Neural-network predictions for possibly hypothetical materials (not calculations)

compound	space group	method	remark	result
In$_{0.3125}$Ga$_{0.6875}$Sb/AlAs$_{0.375}$Sb$_{0.625}$, (001) orientation, at the in-plane lattice constant of GaSb	-	ML-HSE06 + spin-orbit coupling	this method failed a lab check	valence-band offset (In$_{0.3125}$Ga$_{0.6875}$Sb minus AlAs$_{0.375}$Sb$_{0.625}$) 0.66 eV
ZnGeAsP	I2$_1$2$_1$2$_1$, no. 24	ML-r2SCAN	-	direction-averaged phonon thermal conductivity of the isotopically pure crystal at 300 K from the Boltzmann transport equation with r2SCAN 24.1 W/mK